These notes report only estimates from a machine-learned model of what the named methods would give, not calculations or measurements. Some random noise has been added.

At the estimated HSE06 level, the binding energy (cost of moving the two defects far apart, all species neutral) for Co at a site normally held by Sc as a nearest neighbour of one Br atom in place of a host O atom in Sc2O3 is about 1.56 eV.
If you need the relaxed work of adhesion for NiAl(110) bonded to N-ended ε-TaN-type TaN(11-21) with 2.9 Si atoms per square nanometre in between (remark: this method has passed no lab check, and failed one on pairs that react), estimated r2SCAN+rVV10 gives 2.34 J/m2.
Note that the estimated HSE06 total binding energy (energy released on assembling the neutral cluster from isolated neutral defects) for a vacancy with one Te and two C on neighbouring lattice sites in Ge (Fd-3m) is about 3.0 eV.
The predicted trap binding energy (last interstitial only, all species neutral, positive if trapped) for one Li atom in an interstitial position added to a complex of one vacancy and one S on adjoining lattice sites in silicon, using estimated HSE06, is 1.9 eV.
Result for an interstitial B atom adjacent to the Sc-on-Si substitution in zircon, ZrSiO4 (remark: all defects neutral), estimated HSE06 level, binding energy: 6.72 eV.
What does estimated HSE06 give for the stepwise interstitial binding energy of a dopant-vacancy complex of composition S3V in silicon after capturing C at an interstitial site (remark: all defects neutral)? 1.4 eV.
Within estimated HSE06, the defect-pair binding energy (all species neutral, positive for attraction) for an extra vanadium atom between lattice sites adjacent to one Cr atom in place of a host Si atom in SiGe, ordered as zinc blende (the real alloy is random) comes to 2.6 eV.
Modelling the nearest-neighbour pair of the V_O defect and Pd at an interstitial site in Hf0.5Zr0.5O2 in hafnia's polar orthorhombic form, with Hf and Zr in alternate (001) planes with estimated HSE06, one finds that the defect-pair binding energy (all species neutral, positive for attraction) is 2.9 eV.
Within the estimated r2SCAN approximation, the relaxed work of separation for Pd(001) on RuO2(110) (rutile structure) with S impurities at 1.1e15 cm⁻² where the two meet (remark: not checked against measurements) takes the value 0.5 J/m2.
Next is the 1NN complex of one Ag atom in an interstitial position with W at an interstitial site in germanium, where estimated HSE06 puts the neutral complex binding energy at 0.32 eV.
Note that the estimated r2SCAN segregation energy (final minus initial energy as the dopant leaves the semiconductor interior for the best interface site) for Ga at a site normally held by Si at the junction of amorphous Al0.6Nd0.4O1.5 and Si(001) (remark: an idealized interface; a learned potential made the glass) is 0.0 eV.
System: the first-neighbour pair formed by the vanadium-on-Ge substitution and a single Sc interstitial in SiGe, ordered as zinc blende (the real alloy is random); functional: estimated HSE06; neutral-pair binding energy (positive when the pair is more stable than its separate neutral parts): 1.57 eV.
If you need the trapping energy (energy released when the neutral cluster binds one more neutral interstitial) for an extra Pd atom between lattice sites bound to a single SnV defect in Si (Fd-3m), estimated HSE06 gives 3.0 eV.
The short answer is that the estimated r2SCAN+rVV10 work of separation (relaxed separated slabs minus the joined interface, per unit area, with the impurity on its preferred side) for an overlayer of Ti(0001) on fluorite-type CaF2(111) with N at 0.92 monolayer coverage at the buried interface (remark: this method failed a lab check: a work of adhesion's change between two substrates) is 0.6 J/m².
Estimated r2SCAN dopant segregation energy (best interface site relative to the semiconductor interior, negative if the interface is preferred) for the Ta_i defect at the boundary between Ge(001) and a film of PtAl2 (relaxed from COD 9009032) (remark: an idealized interface): -3.7 eV.
If you need the pair binding energy (energy of the isolated neutral defects minus that of the neutral pair) for Te on the Ge sublattice directly beside an extra O atom between lattice sites in Ge, estimated HSE06 gives 0.48 eV.
The estimated r2SCAN+rVV10 number for the work of separation (relaxed, with the impurity staying on whichever surface gives the lower energy) of a layer of TiN(001) on a substrate of FeSi-type CoSi(001) with 7.8 atoms/nm² of N sandwiched between them (remark: this method has passed no lab check, and failed one on pairs that react) is 2.13 J/m2.
